Calculated results with some random noise added

We ran approximate HSE06 on a complex of an Y atom occupying a Zr lattice site and a La atom occupying a Zr lattice site (YZr–LaZr) in m-ZrO2 (remark: the host may rearrange around La_Zr–Y_Zr(+1); the host may rearrange around La_Zr(+1)) and found that its pair binding energy (La_Zr^+ + Y_Zr^0 → (La_Zr–Y_Zr)^+, energy cost of separating the pair) is 1.01 eV. We ran approximate HSE06 on a complex of the Cu interstitial and a Si atom occupying a Hf lattice site (Cu_i–Si_Hf) in monoclinic HfO2 [P2_1/c, #14] and found that its pair binding energy (Fermi level at the host's own trapped hole's level, energy cost of separating the pair) is 0.56 eV. When a complex of an Al monovacancy and a Ga atom occupying an Al lattice site (VAl–GaAl) in AlN is calculated with approximate HSE06 (remark: Ga_Al–v_Al can rearrange into a lower defect; v_Al can rearrange into a lower defect), the pair binding energy (Ga_Al^0 + V_Al^2- → (Ga_Al–V_Al)^2-, energy cost of separating the pair) is 0.05 eV. We ran approximate HSE06 on a complex of a Zn atom occupying a Ga lattice site and a Fe atom occupying a Ga lattice site (ZnGa–FeGa) in beta-Ga2O3 [C2/m, #12] and found that its pair binding energy (Fe_Ga^+ + Zn_Ga^+ → (Fe_Ga–Zn_Ga)^2+, energy cost of separating the pair) is 0.17 eV. When a complex of the O interstitial and a B atom occupying a Si lattice site (O_i–B_Si) in 4H-SiC is calculated with approximate HSE06 (remark: B_Si–O_i can rearrange into a lower defect), the pair binding energy (B_Si^- + O_i^+ → (B_Si–O_i)^0, energy cost of separating the pair) is 1.78 eV. We ran approximate HSE06 on Si on Sc's site next to Si on Sc's site in cubic Sc2O3 [Ia-3] and found that its pair binding energy (Si_Sc^+ + Si_Sc^+ → (Si_Sc–Si_Sc)^2+, energy cost of separating the pair) is 0.05 eV. We ran approximate HSE06 on a complex of the Cr interstitial and an In substitutional (Cr_i–In_Si) in Si and found that its pair binding energy (neutral defects, energy cost of separating the pair) is 2.15 eV. When a complex of a S atom occupying an O lattice site and a Cu atom occupying a Zn lattice site (SO–CuZn) in ZnO is calculated with approximate HSE06 (remark: Cu_Zn–S_O can rearrange into a lower defect), the pair binding energy (Cu_Zn^0 + S_O^0 → (Cu_Zn–S_O)^0, energy cost of separating the pair) is 0.38 eV.